Estimates for ideal, clean interfaces

Compound	Theory	Remark	Separation work [J/m²]
orthorhombic Cu2SnTe3(101) on orthorhombic potassium triselenide (110)	ML-r2SCAN+rVV10	this method failed a lab check: work of separation	0.45
tetragonal tungsten disilicide (110) on tetragonal Y2BiO2(103)	ML-r2SCAN+rVV10	-	1.71